formula, symmetry, system, functional, remark, result
Ni6Y2B, R-3m, -, ML-r2SCAN, -, bare plasma frequency ωpl 2.96 eV
ordered GaSb0.75P0.25, P-43m, calcium substitutional on antimony (Ca(Sb)), ML-HSE06, further charges may be stable, ε(+1/0) − Ev 0.13 eV
BiCsRb2, P2_1, -, ML-r2SCAN+rVV10, -, hole effective mass 2.59 m_0
monolayer α-In2Se3 (tetrahedral In down)/Cu(111) interface, -, -, ML-r2SCAN+rVV10 with HSE06 band edges, this method failed a lab check, Schottky barrier to the conduction band 0.28 eV
NiTmGe3, Cmmm, (131) slab, ML-RPBE, -, energy of oxygen adsorption with the revised Perdew–Burke–Ernzerhof (RPBE) functional -0.69 eV
ZrMnY2S6, P2_1/c, "pair of Mn_Zr and Zr_Mn antisite defects, charge: 0", ML-r2SCAN, -, swap energy ΔE_swap for two nearby atoms 0.64 eV
Hf0.8Mg0.2O1.1N0.47 on Si, -, -, ML-r2SCAN with hybrid band edges, a learned potential made the glass; this method failed a lab check, conduction band discontinuity ΔEc (positive if higher in Hf0.8Mg0.2O1.1N0.47) 1.12 eV
YMo2B2, Cmmm, (111) slab, ML-r2SCAN, -, E_surf 2.37 J/m2
Sc2TaRu3, Cm, -, ML-r2SCAN, -, bare plasma frequency ωpl 4.54 eV
"tetragonal MoO2(101)/InF3(10-14), coincidence cell 2", -, -, ML-r2SCAN+rVV10 with HSE06 band edges, this method failed a lab check, Schottky barrier to the conduction band 0.74 eV
Mo3MgS4, P1, "neutral sulfur vacancy defect (Vac(S)), S-rich", ML-r2SCAN, -, energy of formation 3.59 eV
PtIr25Tc7, P1, -, ML-r2SCAN, -, formation enthalpy -0.14 eV atom⁻¹
arsenic trisulfide, P2_1/c, nitrogen substitutional on sulfur (N(S)), ML-HSE06, further charges may be stable, ε(0/−1) − Ev 0.82 eV
Ti2HgScN2, P6_3/mmc, (10-10) slab, ML-r2SCAN, -, work function Φ 3.69 eV
Bi2Ra6O11, I-4, -, ML-r2SCAN, -, modulus of elasticity in shear 28.8 GPa
Na5FeO2(CO3), Pmm2, -, ML-r2SCAN, -, me* 0.78 m_0